Machine-learning estimates for possibly hypothetical materials (not simulated directly).

amorphous Ge79Ti16Ta5 oxynitride with 6% N; ML-DFT (r2SCAN) (remark: a learned potential made the glass); formation energy: -2.20 eV/atom
BPd6Cd (P4/mmm), (001) surface; ML-DFT (r2SCAN); work function: 4.60 eV